ML-r²SCAN+D3 gives Ge₁₅S₇₇Te₈ glass (remark: a learned potential made the glass) a per-atom formation energy of -0.06 eV atom⁻¹.
ML-r²SCAN+D3 gives Ga₈As₄Se₈₈ glass (remark: a learned potential made the glass) a per-atom formation energy of -0.04 eV atom⁻¹.
ML-r²SCAN+D3 predicts that As₉Si₉Te₇₂Se₁₀ glass (remark: a learned potential made the glass) has a per-atom formation energy of 0.05 eV atom⁻¹.
ML-r²SCAN+D3 predicts that As₁₃Se₂₀S₅₃Te₁₄ glass (remark: a learned potential made the glass) has a per-atom formation energy of 0.06 eV atom⁻¹.
ML-r²SCAN+D3 predicts that Sb₂₂Ge₁₇S₆₁ glass (remark: a learned potential made the glass) has a per-atom formation energy of -0.24 eV atom⁻¹.
ML-r²SCAN gives 64.9MgO–24.3Sc₂O₃–10.8Y₂O₃ glass (mol%) (remark: a learned potential made the glass) a per-atom formation energy of -3.20 eV atom⁻¹.
ML-r²SCAN gives 41.4Al₂O₃–25.9La₂O₃–27.6SiO₂–5.2Ta₂O₅ glass (mol%) (remark: a learned potential made the glass) a per-atom formation energy of -3.31 eV atom⁻¹.
ML-r²SCAN predicts that Si₀.₆₈Y₀.₃₂O₁.₅₀₃N₀.₂₂₅ glass (remark: a learned potential made the glass) has a per-atom formation energy of -2.92 eV atom⁻¹.
ML-r²SCAN predicts that 46Al₂O₃–26.3SiO₂–23.4MgO–4.4TiO₂ glass (mol%) (remark: a learned potential made the glass) has a per-atom formation energy of -3.06 eV atom⁻¹.
ML-r²SCAN+D3 gives As₂₄Ge₂₂Sb₁₅S₃₉ glass (remark: a learned potential made the glass) a per-atom formation energy of -0.08 eV atom⁻¹.
ML-r²SCAN+D3 gives Sb₄₇As₁₆Ta₇Se₃₀ glass (remark: a learned potential made the glass) a per-atom formation energy of -0.14 eV atom⁻¹.
ML-r²SCAN gives amorphous Si56Sr44 oxide (remark: a learned potential made the glass) a per-atom formation energy of -3.13 eV atom⁻¹.
ML-r²SCAN predicts that 59SrO–21SiO₂–20MgO glass (mol%) (remark: a learned potential made the glass) has a per-atom formation energy of -3.07 eV atom⁻¹.
ML-r²SCAN+D3 gives Se₂₉Sb₅Te₆₆ glass (remark: a learned potential made the glass) a per-atom formation energy of 0.08 eV atom⁻¹.
ML-r²SCAN+D3 gives Ga₁₁Si₃Te₅₅S₃₁ glass (remark: a learned potential made the glass) a per-atom formation energy of -0.16 eV atom⁻¹.
ML-r²SCAN predicts that amorphous Mg62Al27Si11 oxide (remark: a learned potential made the glass) has a per-atom formation energy of -2.93 eV atom⁻¹.
ML-r²SCAN+D3 gives Si₂₀Sb₁₁S₆₉ glass (remark: a learned potential made the glass) a per-atom formation energy of -0.44 eV atom⁻¹.
ML-r²SCAN+D3 predicts that Sb₁₃Ga₉S₇₈ glass (remark: a learned potential made the glass) has a per-atom formation energy of -0.13 eV atom⁻¹.
ML-r²SCAN predicts that Sc₀.₅₉Si₀.₄₁O₁.₀₇₇N₀.₄₁₉ glass (remark: a learned potential made the glass) has a per-atom formation energy of -2.77 eV atom⁻¹.
ML-r²SCAN predicts that amorphous Sb73La20Y7 oxide (remark: a learned potential made the glass) has a per-atom formation energy of -2.22 eV atom⁻¹.
ML-r²SCAN+D3 gives amorphous Ga20Si18Te42S20 (remark: a learned potential made the glass) a per-atom formation energy of -0.28 eV atom⁻¹.
ML-r²SCAN+D3 predicts that Ge₃₁As₉Si₇Se₅₃ glass (remark: a learned potential made the glass) has a per-atom formation energy of -0.16 eV atom⁻¹.
ML-r²SCAN+D3 gives Ge₂₂Te₆₈Se₁₀ glass (remark: a learned potential made the glass) a per-atom formation energy of 0.05 eV atom⁻¹.
ML-r²SCAN predicts that amorphous Ge91Sc7Y2 oxide (remark: a learned potential made the glass) has a per-atom formation energy of -2.19 eV atom⁻¹.
ML-r²SCAN gives 72SiO₂–28TiO₂ glass (mol%) (remark: a learned potential made the glass) a per-atom formation energy of -2.94 eV atom⁻¹.
ML-r²SCAN+D3 predicts that As₄₄Si₁₀Se₂₀Te₂₆ glass (remark: a learned potential made the glass) has a per-atom formation energy of 0.01 eV atom⁻¹.
ML-r²SCAN predicts that Ge₀.₆₃Sc₀.₃₇O₁.₄₅₉N₀.₂₃₇ glass (remark: a learned potential made the glass) has a per-atom formation energy of -2.36 eV atom⁻¹.
ML-r²SCAN gives amorphous La42As28Sr17Ti13 oxide (remark: a learned potential made the glass) a per-atom formation energy of -3.08 eV atom⁻¹.
ML-r²SCAN predicts that amorphous Sb73Ta22La5 oxynitride with 23% N (remark: a learned potential made the glass) has a per-atom formation energy of -1.72 eV atom⁻¹.
ML-r²SCAN gives 67.5SiO₂–16.6Al₂O₃–15.9Ta₂O₅ glass (mol%) (remark: a learned potential made the glass) a per-atom formation energy of -2.95 eV atom⁻¹.
ML-r²SCAN+D3 predicts that As₂₃Ga₁₄Se₆₃ glass (remark: a learned potential made the glass) has a per-atom formation energy of -0.20 eV atom⁻¹.
ML-r²SCAN gives amorphous La61S39 oxynitride with 32% N (remark: a learned potential made the glass) a per-atom formation energy of -2.57 eV atom⁻¹.